Formula & Functional & Remark & Formation energy per atom [eV/atom] \\
\hline
amorphous Ti82Ca9Co9 oxide & ML-r2SCAN+rVV10 & a learned potential made the glass & -3.22 \\
melt-quenched amorphous Al$_{0.69}$Ca$_{0.26}$Ta$_{0.05}$O$_{1.033}$N$_{0.258}$ & ML-r2SCAN+rVV10 & a learned potential made the glass & -2.85 \\
melt-quenched amorphous (Ta$_2$O$_5$)$_{0.354}$(ZrO$_2$)$_{0.425}$(Nb$_2$O$_5$)$_{0.157}$(Y$_2$O$_3$)$_{0.063}$ & ML-r2SCAN+rVV10 & a learned potential made the glass & -3.21 \\
amorphous Zn68As32 oxide & ML-r2SCAN+rVV10 & a learned potential made the glass & -1.64 \\
amorphous Ge15Te50S22Se13 & ML-r2SCAN+rVV10 & a learned potential made the glass & -0.02 \\
amorphous Pd72W28 oxynitride with 16% N & ML-r2SCAN+rVV10 & a learned potential made the glass & -1.32 \\
amorphous Sn14Si7Te79 & ML-r2SCAN+rVV10 & a learned potential made the glass & 0.02 \\
melt-quenched amorphous Ge$_{34}$Si$_{21}$Te$_{28}$Se$_{17}$ & ML-r2SCAN+rVV10 & a learned potential made the glass & 0.00 \\
melt-quenched amorphous W$_{48}$Zn$_{13}$N$_{39}$ & ML-r2SCAN & a learned potential made the glass & 0.02 \\
a-In$_{79}$Ga$_{21}$ & ML-r2SCAN+rVV10 & a learned potential made the glass & 0.01 \\
melt-quenched amorphous (SiO$_2$)$_{0.833}$(Al$_2$O$_3$)$_{0.111}$(ZnO)$_{0.056}$ & ML-r2SCAN+rVV10 & a learned potential made the glass & -2.94 \\
amorphous Ge27Se42Te31 & ML-r2SCAN+rVV10 & a learned potential made the glass & -0.09 \\
amorphous Zr31Ga54S15 & ML-r2SCAN+rVV10 & a learned potential made the glass & -0.60 \\
amorphous Ga48Zn32Ge20 oxide & ML-r2SCAN+rVV10 & a learned potential made the glass & -1.83 \\
melt-quenched amorphous Ge$_{41}$Se$_{26}$S$_{33}$ & ML-r2SCAN+rVV10 & a learned potential made the glass & -0.20 \\
melt-quenched amorphous (SiO$_2$)$_{0.718}$(La$_2$O$_3$)$_{0.282}$ & ML-r2SCAN+rVV10 & a learned potential made the glass & -3.38 \\
melt-quenched amorphous Al$_{0.49}$Si$_{0.42}$Ca$_{0.09}$O$_{0.833}$N$_{0.555}$ & ML-r2SCAN+rVV10 & a learned potential made the glass & -2.32 \\
amorphous Sb37Y36Se27 & ML-r2SCAN+rVV10 & a learned potential made the glass & -1.06 \\
melt-quenched amorphous (ZrO$_2$)$_{0.431}$(Al$_2$O$_3$)$_{0.198}$(SiO$_2$)$_{0.371}$ & ML-r2SCAN+rVV10 & a learned potential made the glass & -3.27 \\
melt-quenched amorphous (TiO$_2$)$_{0.474}$(Ta$_2$O$_5$)$_{0.192}$(BaO)$_{0.244}$(La$_2$O$_3$)$_{0.09}$ & ML-r2SCAN+rVV10 & a learned potential made the glass & -3.35 \\
melt-quenched amorphous Ga$_{22}$Sb$_{26}$Te$_{52}$ & ML-r2SCAN+rVV10 & a learned potential made the glass & -0.14 \\
amorphous Si63Ca25Y12 oxynitride with 10% N & ML-r2SCAN+rVV10 & a learned potential made the glass & -3.00 \\
amorphous Si58Fe28La14 oxynitride with 48% N & ML-r2SCAN+rVV10 & a learned potential made the glass & -1.97 \\
melt-quenched amorphous (TiO$_2$)$_{0.611}$(Al$_2$O$_3$)$_{0.257}$(Nb$_2$O$_5$)$_{0.132}$ & ML-r2SCAN+rVV10 & a learned potential made the glass & -3.17 \\